Estimates for ideal, clean interfaces

| Crystal | Method | Remark | Work of separation [J/m²] |
|---|---|---|---|
| AcH2 (111) on top of Rb2PtC2 (10-10) | ML-predicted r2SCAN+rVV10 | this method failed a lab check: work of separation | 0.2 |
| Co2FeAl (110) on top of ilmenite-type CaSnO3 (10-14) | ML-predicted r2SCAN+rVV10 | this method failed a lab check: work of separation | 1.8 |
| Nd2O3 (0001) on top of BaO2H2 (001) | ML-predicted r2SCAN+rVV10 | - | 1 |
| VB (010) on top of AuSn4 (010) | ML-predicted r2SCAN+rVV10 | - | 3.3 |
| I41md NbAs(001) on P63/m Nb3S4(11-20) | ML-predicted r2SCAN+rVV10 | - | 2.8 |
| cubic C (110) on top of KSmS2 (0001) | ML-predicted r2SCAN+rVV10 | - | 0.4 |
| P6/mmm LaZn5(11-21) on Pm-3m NdZn(110) | ML-predicted r2SCAN+rVV10 | - | 2.2 |
| TiAl3 (101) on top of YH2 (111) | ML-predicted r2SCAN+rVV10 | - | 1.9 |